Machine-learning estimates, not calculations

crystal; functional; remark; ideal work of separation [J m-2]
Nb5Se4(110)/Al(110) interface; ML-estimated r²SCAN+rVV10; -; 1.05
ZrTe(10-10)/CdP2(110) interface; ML-estimated r²SCAN+rVV10; this method failed a lab check: work of separation; 0.41
Sr2PdO3(001)/GaS(0001) interface; ML-estimated r²SCAN+rVV10; -; 0.37
Ir2Si(100)/Sn(100) interface; ML-estimated r²SCAN+rVV10; -; 3.31
Ru(0001)/V-ended V3Si(001) (A15 type) interface; ML-estimated r²SCAN+rVV10; this method has passed no lab check, and failed one on pairs that react; 5.11
B6O(10-11)/BPO4(100) interface; ML-estimated r²SCAN+rVV10; -; 1.67
P6/mmm YB2(10-10) on P63/mmc TlInS2(10-12); ML-estimated r²SCAN+rVV10; this method failed a lab check: work of separation; 2.14
tetragonal YSi2(103)/Ho2O2Se(0001) interface; ML-estimated r²SCAN+rVV10; this method failed a lab check: work of separation; 1.12
I4/mmm NbGa3(101) on P2/c YTaO4(010); ML-estimated r²SCAN+rVV10; this method failed a lab check: work of separation; 0.86
Fm-3m SrS(100) on Fm-3m Na2Te(111); ML-estimated r²SCAN+rVV10; -; 0.51
Pm-3m FeRh(111) on Fm-3m BaTe(100); ML-estimated r²SCAN+rVV10; this method failed a lab check: work of separation; 1.41
CoGa(110)/Zr(0001) interface; ML-estimated r²SCAN+rVV10; -; 4.01
Li(100)/cubic ZrO2(110) interface; ML-estimated r²SCAN+rVV10; this method failed a lab check: work of separation; 1.53
Ni3Si(100)/NiSi(001) interface; ML-estimated r²SCAN+rVV10; -; 4.56
Pd3Te2(010)/CaGeN2(001) interface; ML-estimated r²SCAN+rVV10; this method failed a lab check: work of separation; 1.6
Nb(110)/Ti2N(111) interface; ML-estimated r²SCAN+rVV10; -; 4.44
Ag2BaGeS4(001)/Ag2O(100) interface; ML-estimated r²SCAN+rVV10; -; 1.37
InSe(0001) (P63/mmc)/BiSe2(10-1) interface; ML-estimated r²SCAN+rVV10; -; 0.21
tetragonal YSi2(001)/Ni(100) interface; ML-estimated r²SCAN+rVV10; -; 4.09
Na2O(111)/rhombohedral MoS2(0001) interface; ML-estimated r²SCAN+rVV10; -; 0.37
AgAlS2(101)/Ge3N4(10-10) interface; ML-estimated r²SCAN+rVV10; -; 1.68
TaSi2(0001)/TiRe(100) interface; ML-estimated r²SCAN+rVV10; -; 5.37
Imm2 Cu2SnTe3(010) on P63/m Nb3S4(10-10); ML-estimated r²SCAN+rVV10; -; 1.2
Pt(111)/Ir3Si(110) interface; ML-estimated r²SCAN+rVV10; -; 4.43